Machine-learning estimates, not calculations

ML-r²SCAN+rVV10 gives titanium digermanide (010)/sodium bifluoride (01-12) (remark: this method failed a lab check: work of separation) a work of separation W_sep of 0.35 J/m2.
ML-r²SCAN+rVV10 gives silver aluminum sulfide (101)/zinc tin phosphide (100) a work of separation W_sep of 0.6 J/m2.
ML-r²SCAN+rVV10 predicts that P63/mmc Co(0001) on Pnna BiNbO4(010) (remark: this method failed a lab check: work of separation) has a work of separation W_sep of 0.57 J/m2.
ML-r²SCAN+rVV10 predicts that Pm-3m BaMoO3(111) on Fm-3m Pd(100) has a work of separation W_sep of 3.4 J/m2.
ML-r²SCAN+rVV10 gives ScPt3(100)/gallium(001) a work of separation W_sep of 3.74 J/m2.
ML-r²SCAN+rVV10 gives Pt2Ge3(100)/Y4C5(100) a work of separation W_sep of 2.06 J/m2.
ML-r²SCAN+rVV10 predicts that chromium aluminum carbide (0001)/potassium iodide (100) (remark: this method failed a lab check: work of separation) has a work of separation W_sep of 0.44 J/m2.
ML-r²SCAN+rVV10 predicts that the lanthanum scandate (010)/tin(100) interface (remark: this method failed a lab check: a work of adhesion's change between two substrates) has a work of separation W_sep of 1.12 J/m2.
ML-r²SCAN+rVV10 gives niobium digermanide (0001)/SrGa4(103) a work of separation W_sep of 1.98 J/m2.
ML-r²SCAN+rVV10 gives barium carbonate (100)/MgBe2N2(0001) a work of separation W_sep of 0.6 J/m2.
ML-r²SCAN+rVV10 gives P4/mmm NbIr(100) on P63/mmc WS2(0001) (remark: this method failed a lab check: work of separation) a work of separation W_sep of 1.73 J/m2.
ML-r²SCAN+rVV10 predicts that molybdenum diphosphide (010)/tantalum tetratelluride (100) has a work of separation W_sep of 0.49 J/m2.
ML-r²SCAN+rVV10 gives Pm-3m YZn(100) on Fd-3m Lu2Ti2O7(100) (remark: this method failed a lab check: work of separation) a work of separation W_sep of 2.08 J/m2.
ML-r²SCAN+rVV10 predicts that Ir(111) on ZrC(110) (rock salt structure) (remark: this method has passed no lab check, and failed one on pairs that react) has a work of separation W_sep of 4.89 J/m2.
ML-r²SCAN+rVV10 predicts that Ti8Se3(001)/HfRu(110) has a work of separation W_sep of 3.28 J/m2.
ML-r²SCAN+rVV10 gives P42/mnm V8N(110) on P63/mmc NbSe2(0001) a work of separation W_sep of 2.73 J/m2.